Al2Pt8Fe (C2/m, no. 12), (20-1)-oriented surface / ML-r²SCAN / work function: 5.10 eV
CdNi4La (F-43m, no. 216), (110)-oriented surface / ML-r²SCAN / work function: 3.59 eV
Ta2ZnGa3 (Cmmm), (131) surface / ML-r²SCAN / work function: 4.51 eV
Ca6HfP3Ir6 (I4/mmm), (112) surface / ML-r²SCAN / work function: 3.03 eV
Al5GaZn (P4/mmm, no. 123), (103)-oriented surface / ML-r²SCAN / work function: 4.15 eV
CaRh3Pt2 (P6/mmm), (10-11) surface / ML-r²SCAN / work function: 4.41 eV
Pt3CaN4 (I4/mmm, no. 139), (001)-oriented surface / ML-r2SCAN+rVV10 / work function: 3.65 eV
Au6Ca2Sr (Immm, no. 71), (015)-oriented surface / ML-r²SCAN / work function: 3.36 eV
Mo5Ta4Zr (P4/mmm, no. 123), (110)-oriented surface / ML-r²SCAN / work function: 4.60 eV
Pd8Pt7Ba3 (Cmmm, no. 65), (112)-oriented surface / ML-r²SCAN / work function: 3.91 eV
OsRhTa2 (Fm-3m, no. 225), (211)-oriented surface / ML-r²SCAN / work function: 4.22 eV
Ir5MoTi6 (Cmmm, no. 65), (221)-oriented surface / ML-r²SCAN / work function: 4.31 eV